# Learned estimates of DFT results

Within ML-DFT (r2SCAN), BeZn₂Si₆ in C2/c, #15 is found to have a hole polaron mass of 0.285 m_e. Ni₂CdGeTe₂S₂ in C2, #5 was studied in ML-DFT (r2SCAN), where its hole polaron mass equals 0.83 m_e. Within ML-r2SCAN+rVV10 and r2SCAN, Cd₂P₂Te₆ in R-3, #148 is found to have a hole polaron mass of 0.65 m_e. Cs4MgBi2 in P21/c was studied in ML-DFT (r2SCAN), where its hole polaron mass equals 2.67 m_e. Within ML-r2SCAN+rVV10 and r2SCAN, Na6OTe2 in P-3m1 is found to have a hole polaron mass of 3.42 m_e. Within ML-r2SCAN+rVV10 and r2SCAN, CsCrP₂S₇ in C2, #5 is found to have a hole polaron mass of 5.4 m_e. Within ML-r2SCAN+rVV10 and r2SCAN, RbErZnTe₃ in Cmcm, #63 is found to have a hole polaron mass of 0.55 m_e. Zn₃BAlTe₆ in R3, #146 was studied in ML-DFT (r2SCAN), where its hole polaron mass equals 0.68 m_e. BaAsP in C2, #5 was studied in ML-DFT (r2SCAN), where its hole polaron mass equals 0.93 m_e. Within ML-DFT (r2SCAN), Zn₃GaInTe₆ in R3, #146 is found to have a hole polaron mass of 0.60 m_e. Li8Sb2Po in Immm was studied in ML-DFT (r2SCAN), where its hole polaron mass equals 0.68 m_e. Mg3HfZr2N6 in C2/m was studied in ML-DFT (r2SCAN), where its hole polaron mass equals 0.88 m_e. PbSbO(PO₄) in P-1, #2 was studied in ML-DFT (r2SCAN), where its hole polaron mass equals 5.4 m_e. Within ML-DFT (r2SCAN), Nb₆ZnNi₂O₁₂ in Pbcm, #57 is found to have a hole polaron mass of 2.25 m_e. Within ML-r2SCAN+rVV10 and r2SCAN, WO₂Br₂ in Cc, #9 is found to have a hole polaron mass of 2.04 m_e. Within ML-DFT (r2SCAN), Ba₂Ge in Pnma, #62 is found to have a hole polaron mass of 0.326 m_e. Within ML-DFT (r2SCAN), La3GeO2N3 in P2 is found to have a hole polaron mass of 2.35 m_e. Na₂Y₂ZnCd₇Te₁₂ in P4/nmm, #129 was studied in ML-r2SCAN+rVV10 and r2SCAN, where its hole polaron mass equals 0.80 m_e. LuAl3O6 in Pnma was studied in ML-DFT (r2SCAN), where its hole polaron mass equals 11.5 m_e. Within ML-DFT (r2SCAN), Sr₂Be₂As₂O in P6₃/mmc, #194 is found to have a hole polaron mass of 0.53 m_e. La₃TiO₂N₃ in Fmm2, #42 was studied in ML-DFT (r2SCAN), where its hole polaron mass equals 1.45 m_e. Within ML-DFT (r2SCAN), SrCuScSe₃ in Cmcm, #63 is found to have a hole polaron mass of 0.70 m_e. Ca₆N₂Se₃ in R-3c, #167 was studied in ML-r2SCAN+rVV10 and r2SCAN, where its hole polaron mass equals 1.20 m_e. Ge₄Te₂Se₃S₃ in Cmmm, #65 was studied in ML-r2SCAN+rVV10 and r2SCAN, where its hole polaron mass equals 1.03 m_e.